{"compound": "two-layer LuI3", "method": "ML-r2SCAN+rVV10", "remark": "this method failed a lab check", "work of separation W_sep [J/m²]": 0.18}
{"compound": "Re(0001) on SiC(11−20) (4H structure)", "method": "ML-r2SCAN+rVV10 with HSE06 band edges", "n-type Schottky barrier height [eV]": 1.5}
{"compound": "CaGa2Ge2", "space_group": "Pnma", "method": "ML-DFT-r2SCAN", "E_f [eV atom⁻¹]": -0.4}
{"compound": "ZnMn3O7", "space_group": "R-3", "method": "ML-r2SCAN+U", "electron band mass [m₀]": 1.9}
{"compound": "monoclinic La2Si2O7", "space_group": "C2/m, no. 12", "system": "point defect Zr(La)", "method": "ML-r2SCAN with HSE06 band edges", "remark": "further charges may be stable", "E(+1/0) - E_VBM [eV]": 5.2}
{"compound": "a-Y0.6Al0.4O1.5/4H-SiC insulator-semiconductor interface", "method": "ML-r2SCAN with hybrid band edges", "remark": "a learned potential made the glass; this method failed a lab check", "electron injection barrier [eV]": 0.6}
{"compound": "trigonal Hf3CuGe9Pt2Rh3", "space_group": "P3m1, no. 156", "method": "ML-DFT-r2SCAN", "Drude plasma energy ħΩ_p [eV]": 3.6}
{"compound": "monoclinic Ni2LaCo2TaO8", "space_group": "P2/m, no. 10", "method": "ML-r2SCAN+U", "electron band mass [m₀]": 2.3}
{"compound": "MgGeO3", "space_group": "Cmcm", "system": "interstitial H", "method": "an ML model of the study of a defect (r2SCAN, against HSE06's band edges)", "remark": "further charges may be stable", "formation energy of the defect with the Fermi level at mid-gap, under growth conditions that favour it [eV]": 0.6}
{"compound": "AlP(110)/TaNi2Ga interface", "method": "ML-r2SCAN with HSE06 band edges", "remark": "this method failed a lab check", "n-type Schottky barrier height [eV]": 0.7}
{"compound": "amorphous Si0.7La0.23Ta0.07O1.92", "method": "ML-DFT-HSE06", "remark": "a learned potential made the glass", "predicted Eg including tail states [eV]": 5.6}
{"compound": "La0.5Y0.5Ga0.5Lu0.5O3/Y0.5La0.5ScO3 heterojunction on La0.5Y0.5ScO3(001)", "method": "an ML model of a dielectric-dependent hybrid + SOC", "remark": "this method failed a lab check", "band offset CBM(La0.5Y0.5ScO3) − CBM(La0.5Y0.5Ga0.5Lu0.5O3) [eV]": -0.4}
{"compound": "tetragonal HfAl9Cr12NiAg6", "space_group": "P4/mmm, no. 123", "method": "ML-DFT-r2SCAN", "B0 [GPa]": 106}
{"compound": "Ca3NbO5", "space_group": "P21/c", "method": "ML-DFT-r2SCAN", "remark": "without LO-TO splitting", "top zone-centre optical mode [cm⁻¹]": 704}
{"compound": "amorphous SiO2/HfO2 with a mixed-oxide dipole layer (75% Zr, 25% P)", "method": "ML-DFT-r2SCAN", "remark": "a learned potential made the glass; this method failed a lab check; the HfO2 is largely crystalline", "threshold voltage shift [V]": -0.18}
{"compound": "Rh(100) on TiPtSn(100)", "method": "ML-r2SCAN+rVV10", "remark": "this method failed a lab check", "W_sep [J/m²]": 4.1}